{"compound": "Ta4PdIr5", "space_group": "P4/mmm", "method": "ML-r²SCAN", "stiffness matrix element C13 [GPa]": 219}
{"compound": "Nb2W3", "space_group": "I4/mmm, no. 139", "method": "ML-r²SCAN", "stiffness matrix element C13 [GPa]": 173}
{"compound": "ScTiCo4Al2", "space_group": "P4/mmm, no. 123", "method": "ML-r²SCAN", "stiffness matrix element C13 [GPa]": 87}
{"compound": "La5Ag4Au", "space_group": "P4/mmm, no. 123", "method": "ML-r²SCAN", "stiffness matrix element C13 [GPa]": 49}
{"compound": "ScZr4TaSi4", "space_group": "P4/m, no. 83", "method": "ML-r²SCAN", "stiffness matrix element C13 [GPa]": 90}
{"compound": "LaMgNi2Ga2", "space_group": "P-3m1, no. 164", "method": "ML-r²SCAN", "stiffness matrix element C13 [GPa]": 55}
{"compound": "NiCoV4O12", "space_group": "P1, no. 1", "method": "ML-r²SCAN+U", "stiffness matrix element C13 [GPa]": 50}
{"compound": "Ta5GePd2", "space_group": "I4/mcm, no. 140", "method": "ML-r²SCAN", "stiffness matrix element C13 [GPa]": 159}